an ML model of the study of a defect (r²SCAN, against HSE06's band edges, with one trapped carrier's self-interaction removed) gives Mg_Zn in BaCaS3Zn (Cmcm) (remark: further charges may be stable) a mid-gap defect formation energy in the most favourable chemical-potential limit of 0.09 eV.
ML-r²SCAN with HSE06 band edges gives Ti_Nb in N3NbSr2 (C2/c) (in the growth regime where the defect forms most readily) (remark: further charges may be stable) an energy of defect formation with the Fermi level at the gap centre of 0.07 eV.
ML-r²SCAN with HSE06 band edges predicts that interstitial Ti in NiAl6TiO12 (R-3) (in the growth that favours it most) (remark: further charges may be stable) has an energy of defect formation with the Fermi level at the gap centre of 1.64 eV.
ML-r²SCAN with HSE06 band edges gives Br_O in BaO8P2Zn2 (P2_1/c) (in the growth regime where the defect forms most readily) (remark: further charges may be stable) an energy of defect formation with the Fermi level at the gap centre of 1.61 eV.
ML-r²SCAN+rVV10 with HSE06 band edges gives Li_Hg in BeHg2Te3 (C2) (in the growth regime where the defect forms most readily) (remark: further charges may be stable) an energy of defect formation with the Fermi level at the gap centre of -0.07 eV.
ML-r²SCAN+rVV10 with HSE06 band edges predicts that K_Ba in BaS3Te (Pnma) (in the growth regime where the defect forms most readily) (remark: further charges may be stable) has an energy of defect formation with the Fermi level at the gap centre of -0.09 eV.
ML-r²SCAN with HSE06 band edges predicts that V_Se in Ba2In2Se5 (C2/c) (in the growth regime where the defect forms most readily) (remark: further charges may be stable) has an energy of defect formation with the Fermi level at the gap centre of 0.87 eV.
an ML model of the study of a defect (r²SCAN, against HSE06's band edges) gives a substitutional vanadium impurity at the lutetium site in Lu3MoO15Ta3 (C2/c) (remark: further charges may be stable) a mid-gap defect formation energy in the most favourable chemical-potential limit of 0.72 eV.
an ML model of the study of a defect (r²SCAN, against HSE06's band edges) predicts that Sm on Ca's site in CaMo2O7 (P21) (remark: further charges may be stable) has a mid-gap defect formation energy in the most favourable chemical-potential limit of -0.26 eV.
ML-r²SCAN with HSE06 band edges gives Eu_Ca in CaMg3N4Si (I4_1/a) (in the growth regime where the defect forms most readily) (remark: further charges may be stable) an energy of defect formation with the Fermi level at the gap centre of -0.09 eV.
ML-r²SCAN+rVV10 with HSE06 band edges predicts that V_As in As4B3Ga (P-43m) (in the growth regime where the defect forms most readily) (remark: further charges may be stable) has an energy of defect formation with the Fermi level at the gap centre of 3.91 eV.
ML-r²SCAN+rVV10 with HSE06 band edges gives Ni_Sb in S3Sb2 (P-1) (in the growth regime where the defect forms most readily) (remark: further charges may be stable) an energy of defect formation with the Fermi level at the gap centre of 1.39 eV.
ML-r²SCAN with HSE06 band edges predicts that H_i in Ba3N8O6P6 (P-3) (in the growth regime where the defect forms most readily) (remark: further charges may be stable) has an energy of defect formation with the Fermi level at the gap centre of 1.74 eV.
an ML model of the study of a defect (r²SCAN+rVV10, against HSE06's band edges, with one trapped carrier's self-interaction removed) gives Tb_Sr in BeSe4Sr2Zn (I-4) (remark: further charges may be stable) a mid-gap defect formation energy in the most favourable chemical-potential limit of 0.66 eV.
ML-r²SCAN+rVV10 with HSE06 band edges gives As_i in Al2As3In (Cc) (in the growth regime where the defect forms most readily) (remark: further charges may be stable) an energy of defect formation with the Fermi level at the gap centre of 3.35 eV.
ML-r²SCAN+rVV10 with HSE06 band edges predicts that interstitial Cd in ZnCdTe2 (Pmn21) (in the growth that favours it most) (remark: further charges may be stable) has an energy of defect formation with the Fermi level at the gap centre of 1.78 eV.